The following values are all machine-learning estimates of the named functional's results, rather than calculations or measurements. Some random noise has been added.

When tin dioxide (110) covered first with 8.2 atoms of Cl per square nanometre and then with copper(001) (remark: this method failed a lab check: a work of adhesion's change between two substrates) is treated with estimated r2SCAN+rVV10, the relaxed separation work (lower of the values for leaving the impurity on the film or on the substrate) is 0.3 J m-2.
The table lists the estimated r2SCAN work of separation for a layer of beryllium(0001) on a substrate of yttrium diboride (10-11) with O at a coverage of 0.11 ML sandwiched between them (remark: not checked against measurements) as 1.5 J m-2.
According to estimated HSE06, the association energy for neutral pair from neutral constituents (isolated defects minus complex) for an As_{Ge}-Nb_{i} pair in zinc-blende SiGe (F-43m, atomically ordered alloy) equals about 0.4 eV.
Estimated HSE06 puts the association energy for neutral defects (positive = bound) for the Si$_\text{O}$–Zr$_\text{Ga}$ center in beta-gallium(III) oxide (C2/m) at about -0.14 eV.
Within estimated r2SCAN, the segregation energy (final minus initial energy as the dopant leaves the semiconductor interior for the best interface site) for one H atom in an interstitial position sitting between the BaSi6 film and the silicon(100) surface (remark: an idealized interface) comes to -1.3 eV.
The value we adopt for the estimated HSE06 complex binding energy for neutral defects (positive means attraction) of the (Sb_Ge–B_i) defect complex in Ge is 0.4 eV.
The estimated HSE06 number for the trapping energy (energy released when the neutral cluster binds one more neutral interstitial) of a single Ag interstitial trapped by a single P2V defect in diamond-cubic Ge (Fd$\bar{3}$m) is about 3.9 eV.
[estimated r2SCAN+rVV10] The work of separation for the niobium(110)/corundum-type alumina(11-20) interface with H at 0.60 monolayer coverage (remark: this method failed a lab check: a work of adhesion's change between two substrates) is 1.9 J m-2.
For reference, the estimated r2SCAN solute segregation energy (energy with the dopant at its preferred interface site less that with it in the semiconductor) for Ag at an interstitial site at the a-Y0.6B0.4O1.5/silicon(100) interface (remark: an idealized interface; a learned potential made the glass) is -0.9 eV.
As for a Fe–vacancy defect pair (Fe$_{\mathrm{i}}$–V$_{\mathrm{Ge}}$) in diamond-cubic germanium (Fd$\bar{3}$m, #227), the association energy (positive = bound) for neutral defects with estimated HSE06 comes out at 3.3 eV.
